A fitted model's guesses for real and hypothetical materials (not calculations).

We ran ML-DFT-r2SCAN on GaH2Rb in Cmcm and found that its average LO phonon energy is 34.4 meV.
When La(TeO4)F in C2/m is calculated with ML-DFT-r2SCAN, the average LO phonon energy is 45.6 meV.
We ran ML-r2SCAN+rVV10 and r2SCAN on Ge2Te3 in C2/m and found that its average LO phonon energy is 18.4 meV.
We ran ML-DFT-r2SCAN on Cd3Nb2O8 in C2/c and found that its average LO phonon energy is 58.1 meV.
When O6SrV2 in P-31m is calculated with ML-DFT-r2SCAN, the average LO phonon energy is 64.6 meV.
When La2MoO12Se3 in P-1 is calculated with ML-DFT-r2SCAN, the average LO phonon energy is 50.4 meV.
When Ag2BeSiPo4 in I-4 is calculated with ML-DFT-r2SCAN, the average LO phonon energy is 19.9 meV.
We ran ML-r2SCAN+rVV10 and r2SCAN on AsBa2SbZn in Cmc2_1 and found that its average LO phonon energy is 18.0 meV.
When BaCa2S3 in P-3m1 is calculated with ML-r2SCAN+rVV10 and r2SCAN, the average LO phonon energy is 38.5 meV.
When Ag3F7Pt in Cm is calculated with ML-DFT-r2SCAN, the average LO phonon energy is 22.3 meV.
When Bi2F2SSe in P4mm is calculated with ML-DFT-r2SCAN, the average LO phonon energy is 29.3 meV.
We ran ML-DFT-r2SCAN on MgCd4O5 in I-4 and found that its average LO phonon energy is 57.8 meV.
When Br3CsNi in P6_3/mmc is calculated with ML-r2SCAN+rVV10 and r2SCAN, the average LO phonon energy is 15.7 meV.
We ran ML-r2SCAN+rVV10 and r2SCAN on CsCdI3 in P63/mmc and found that its average LO phonon energy is 12.0 meV.
When Sr2SbInS5 in Cmc21 is calculated with ML-r2SCAN+rVV10 and r2SCAN, the average LO phonon energy is 27.1 meV.
We ran ML-r2SCAN+rVV10 and r2SCAN on BrLa3O9Pa2 in P-4m2 and found that its average LO phonon energy is 55.2 meV.
We ran ML-r2SCAN+rVV10 and r2SCAN on F9MoOP in P2_1/c and found that its average LO phonon energy is 50.9 meV.
When BiKSe2 in P1 is calculated with ML-r2SCAN+rVV10 and r2SCAN, the average LO phonon energy is 17.6 meV.
We ran ML-r2SCAN+rVV10 and r2SCAN on FISr in P4/nmm and found that its average LO phonon energy is 25.0 meV.
When Ag2HfSe3 in Cmce is calculated with ML-DFT-r2SCAN, the average LO phonon energy is 20.0 meV.
When Li2O2Pt in C2/c is calculated with ML-DFT-r2SCAN, the average LO phonon energy is 65.7 meV.
We ran ML-DFT-r2SCAN on H15Ni2PrSr4 in Cc and found that its average LO phonon energy is 53.2 meV.
When Ag2MgGeSe4 in I-42m is calculated with ML-r2SCAN+rVV10 and r2SCAN, the average LO phonon energy is 28.0 meV.
We ran ML-r2SCAN+rVV10 and r2SCAN on CdNa2Se4Si in I-42m and found that its average LO phonon energy is 20.6 meV.